Machine-learning estimates, not calculations

With estimated HSE06, we obtain for Sb on Ga's site next to interstitial N in wurtzite GaN a fixed-charge binding energy (q = +2) of -0.09 eV. Calculations on interstitially diffusing Au with charge +1 in HfO2 (space group Pca21) (polar orthorhombic) with ML-predicted r2SCAN yield a migration barrier of 1.2 eV. Calculations on a complex of F on the Si site and a K atom at an interstitial site in 4H-SiC (space group P63mc) with estimated HSE06 (remark: shallow levels aren't counted) yield a E(+1/0) − E_VBM of 1.61 eV. With ML-HSE06, we obtain for a complex of In occupying one Ga site and Cd on the Ga sublattice at nearest-neighbour separation in β-Ga2O3 a binding energy (positive if they attract) (between neutral defects) of 0.01 eV. Calculations on Se on As's site next to interstitial K in zinc-blende GaAs with ML-HSE06 yield an energy gain upon Se_As(+1) + K_i(+1) + 2 e⁻ → Se_As–K_i(0) of -0.07 eV. With ML-HSE06, we obtain for Cu on Al's site next to interstitial Cr in alpha-Al2O3 (space group R-3c) (remark: shallow levels aren't counted) a +2/+1 thermodynamic level (from VBM) of 1.92 eV. Calculations on the Te-on-C substitution with an interstitial O atom as its nearest neighbour in diamond with ML-HSE06 yield an energy released by the reaction Te_C(+2) + O_i(0) → Te_C–O_i(+2) of 0.45 eV. With ML-predicted HSE06, we obtain for a B atom occupying a Si site paired with Pd in place of one Si atom in silicon a complex binding energy, B_Si(-1) + Pd_Si(0) → B_Si–Pd_Si(-1) of 0.1 eV. Calculations on S on O's site next to a vacancy of O in bixbyite In2O3 with ML-estimated HSE06 yield a fixed-charge binding energy for S_O(+2) + v_O(+2) → S_O–v_O(+4) of -0.64 eV. With ML-HSE06, we obtain for an oxygen interstitial beside strontium at a hafnium site in HfZrO4 (space group Pc) (an ordered alloy) (remark: shallow levels aren't counted) a 0/-2 ionization level above the VBM of 1.61 eV. Calculations on Fe_Al bound to a nearest-neighbour Al vacancy, q = -1 in AlN (wurtzite) with surrogate r2SCAN yield a migration barrier of 2.7 eV. Calculations on a complex of an As atom occupying a N site and a F_N substitution in h-BN (space group P63/mmc) with surrogate HSE06 (remark: shallow levels aren't counted) yield a position of the +1/0 level above the VBM of 2.94 eV. With ML-predicted HSE06, we obtain for Zr on the Be site beside Ti substituting for Be in wurtzite BeO an energy gain upon Ti_Be(0) + Zr_Be(+1) → Ti_Be–Zr_Be(+1) of 1.31 eV. With ML-predicted r2SCAN, we obtain for substitutional Cl on the O sublattice diffusing with a O vacancy with charge +3 in tetragonal ZrO2 a migration energy of 1.37 eV. With ML-HSE06, we obtain for one K atom in an interstitial position paired with Li at an interstitial site at nearest-neighbour distance in α-quartz SiO2 a binding energy for K_i(-1) + Li_i(+1) → K_i–Li_i(0) of 2.09 eV. With ML-estimated HSE06, we obtain for Mn on In's site next to Se on P's site in zinc-blende InP (space group F-43m) a fixed-charge binding energy for Mn_In(-1) + Se_P(+1) → Mn_In–Se_P(0) of 0.59 eV. Calculations on a vacancy of Ge next to interstitial C in diamond-cubic Ge (space group Fd-3m) with estimated HSE06 yield a binding energy with the Fermi level at the valence band's top of 2.62 eV. Calculations on Fe on Ti's site next to Mg on Ti's site in rutile TiO2 with ML-predicted HSE06 yield a reaction energy gain for Fe_Ti(+1) + Mg_Ti(-1) → Fe_Ti–Mg_Ti(0) of 0.43 eV. Calculations on K on La's site next to a vacancy of La in hexagonal La2O3 with ML-predicted HSE06 (remark: shallow levels aren't counted) yield a location of ε(0/-1) above the valence band edge of 1.05 eV. With surrogate HSE06, we obtain for the Ti_Mo-Cu_i complex in 2H-MoS2 (space group P63/mmc) a binding energy (positive if they attract) (Ti_Mo(-2) + Cu_i(+1) → Ti_Mo–Cu_i(-1)) of 1.11 eV.